In place of calculations or measurements, all entries below give a machine-learned model's estimate of what the named method would yield. Some random noise has been added.

According to ML-predicted DFT (r2SCAN), the relaxed separation work for the Fe(110)/NaCl(110) interface with N at an areal density of 7.6 nm^-2 (remark: not checked against measurements) equals 0.1 J/m^2.
The ML-predicted DFT (r2SCAN) functional places the bulk-to-interface segregation energy for an interstitial N atom at the interface of Si(111) with an overlayer of PtGe (remark: an idealized interface) at about -0.5 eV.
If you need the interface segregation energy (lowest-energy interface site minus semiconductor bulk site) for B on the Ge sublattice where CoSi meets Ge(001) (remark: an idealized interface), ML-predicted DFT (r2SCAN) gives about -0.8 eV.
ML-predicted DFT (r2SCAN) predicts the bulk-to-interface transfer energy (dopant energy at the best interface site minus that in the semiconductor) for the Be_Si substitutional defect in the interfacial region of PtGe2/Si(110) (remark: an idealized interface) to be -2.0 eV.
For the dopant segregation energy (best interface site relative to the semiconductor interior, negative if the interface is preferred) for N at a site normally held by Si in the interfacial region of Re (hcp)/SiGe(001) (remark: an idealized interface), the ML-predicted DFT (r2SCAN) value is about -2.29 eV.
Our ML-predicted DFT (r2SCAN) estimate of the energy of segregation (dopant at the optimal interface site minus dopant in the semiconductor) for a single Cu interstitial at the interface of Si(001) with an overlayer of a-Al2Ti2O7 (remark: an idealized interface; a learned potential made the glass) is -0.2 eV.
The value we adopt for the ML-predicted hybrid DFT (HSE06) interstitial detachment energy (cost of moving the added interstitial far from the cluster, all species neutral) of the Na interstitial attached to a complex of one vacancy and four Be on adjoining lattice sites in diamond-cubic Ge (Fd-3m) is about 2.2 eV.
Note that the ML-predicted hybrid DFT (HSE06) pairing energy (isolated defects minus complex) for neutral pair from neutral constituents for the Ruᵢ–Te_Sb pair in zinc-blende GaSb (#216) is 0.60 eV.
The predicted trapping energy (energy released when the neutral cluster binds one more neutral interstitial) for the vacancy-dopant cluster NV in diamond-cubic germanium after capturing an extra Ru atom between lattice sites, using ML-predicted hybrid DFT (HSE06), is 3.6 eV.
Within the ML-predicted hybrid DFT (HSE06) approximation, the binding energy of the added interstitial for the vacancy-centred GaV cluster in silicon-I after capturing an interstitial S atom (remark: all defects neutral) takes the value 5.7 eV.
We consider a film of Bi(0001) on TiSi(210) with Mg at 4.8 atoms per nm² at the interface (remark: this method has passed no lab check, and failed one on pairs that react), for which the ML-predicted r2SCAN+rVV10 work of separation (relaxed separated slabs minus the joined interface, per unit area, with the impurity on its preferred side) is 1.3 J/m^2.
The ML-predicted DFT (r2SCAN) functional places the work of separation after relaxation for Si-terminated CoSi(111) covered first with a sheet density of 8.0e14 N atoms per cm² and then with Mo(110) (remark: not checked against measurements) at 2.5 J/m^2.
Using ML-predicted hybrid DFT (HSE06), we find that the binding energy E$_{b}$ (energy cost of separating the pair) for neutral pair from neutral constituents for Ga-site Sc adjacent to As-site Se (ScGa–SeAs) in CuAu-I ordered GaInAs$_{2}$ (P-4m2, ordered alloy) is 0.84 eV.
The ML-predicted hybrid DFT (HSE06) prediction for the interstitial detachment energy (cost of moving the added interstitial far from the cluster, all species neutral) of interstitial Co added to a dopant-vacancy complex of composition B4V in diamond cubic Si (Fd-3m) is about 1.76 eV.
The ML-predicted hybrid DFT (HSE06) functional places the complex binding energy for neutral defects (positive = bound) for the C-P pair (Cᵢ–P_{Hf}) in HfO₂ (Pca2₁) at about 5.3 eV.
For the segregation energy for interstitial vanadium at the buried interface of CoSi-covered Ge(111) (remark: an idealized interface), the ML-predicted DFT (r2SCAN) value is about -2.3 eV.
